Rough figures, taken from calculations and perturbed at random.

For carbon(110) (Fd-3m) on a rubidium hexachlorostannate (110) (Fm-3m) substrate, the approximate r²SCAN+rVV10 with HSE06 band edges ΔEv (C relative to Rb2SnCl6) is 1.49 eV.
Using approximate r²SCAN+rVV10 with HSE06 band edges, we find that the ΔEv (InOF relative to MgSiAs2) for indium oxyfluoride (100) (Fddd) on a magnesium silicon arsenide (110) (I-42d) substrate is -3.02 eV.
For P-1 Mg2V2O7(001) on Fm-3m PbSe(110), the ΔEv (Mg2V2O7 relative to PbSe) expected from approximate r²SCAN+rVV10 with HSE06 band edges is about -3.6 eV.
[approximate r²SCAN+rVV10 with HSE06 band edges] The ΔEv (Bi2Se3O10 relative to YOF) for Bi2Se3O10(110) (C2/c) on an yttrium oxyfluoride (01-12) (R-3m) substrate is 0.6 eV.
Approximate r²SCAN+rVV10 with HSE06 band edges predicts the ΔEv (Pb2ZrTiO6 relative to BaZrO3) for PZT 50/50 (110) (I4mm) [perovskite (100)] on a barium zirconate (100) (Pm-3m) substrate to be 0.9 eV.
Note on silver cobalt oxide (0001) (P63/mmc) on a copper cadmium tin sulfide (103) (I-42m) substrate: ΔEv (AgCoO2 relative to Cu2CdSnS4) with approximate r²SCAN+rVV10 with HSE06 band edges is -1.09 eV.
Note that the approximate r²SCAN+rVV10 with HSE06 band edges ΔEv (AlGa3N4 relative to RbO) for AlGa3N4(010) (Cm) [wurtzite (11-20)] on a RbO(011) (Immm) substrate is about -1.3 eV.
[approximate r²SCAN+rVV10 with HSE06 band edges] The ΔEv (Pr2O2S relative to InSe) for praseodymium oxysulfide (0001) (P-3m1) on an indium monoselenide (0001) (P63/mmc) substrate (remark: 4f levels left out) is about 0.36 eV.
For magnesium antimonide (0001) (P-3m1) on a Bi4Te3(10-14) (R-3m) substrate, the ΔEv (Mg3Sb2 relative to Bi4Te3) expected from approximate r²SCAN+rVV10 with HSE06 band edges is about 0.3 eV.
At the approximate r²SCAN+rVV10 with HSE06 band edges level, the ΔEv (BaSe3 relative to CaIn2P2) for barium triselenide (100) (P-421m) on a CaIn2P2(0001) (P63/mmc) substrate is -1.9 eV.
The approximate r²SCAN+rVV10 with HSE06 band edges number for the ΔEv (Bi2Se3 relative to Ge) of bismuth selenide (0001) (R-3m) on a germanium(111) (Fd-3m) substrate is -1.0 eV.
The approximate r²SCAN+rVV10 with HSE06 band edges functional places the ΔEv (PrOI relative to NiO) for praseodymium oxyiodide (001) (P4/nmm) on a nickel oxide (100) (Fm-3m) substrate (remark: 4f levels left out) at -0.94 eV.
Approximate r²SCAN+rVV10 with HSE06 band edges | magnesium selenide (100) (Fm-3m) on a gallium phosphide (100) (F-43m) substrate | ΔEv (MgSe relative to GaP) | about -1.06 eV
The entry for bismuth germanate (110) (I-43d) on a zinc telluride (110) (F-43m) substrate records the approximate r²SCAN+rVV10 with HSE06 band edges ΔEv (Bi4Ge3O12 relative to ZnTe) as -3.1 eV.
If approximate r²SCAN+rVV10 with HSE06 band edges is used for copper(I) chloride (100) (F-43m) on a hafnium oxide (100) (P42/nmc) substrate, the resulting ΔEv (CuCl relative to HfO2) is about 3.2 eV.
Modelling silicon(100) (Fd-3m) on an InGaAs2(001) (P-4m2) [zincblende (100)] substrate with approximate r²SCAN+rVV10 with HSE06 band edges, one finds that the ΔEv (Si relative to InGaAs2) is 0.44 eV.
Going by approximate r²SCAN+rVV10 with HSE06 band edges, the ΔEv (GaP relative to Rh2O3) for gallium phosphide (100) (F-43m) on a rhodium(III) oxide (100) (Pbcn) substrate should be 0.7 eV.
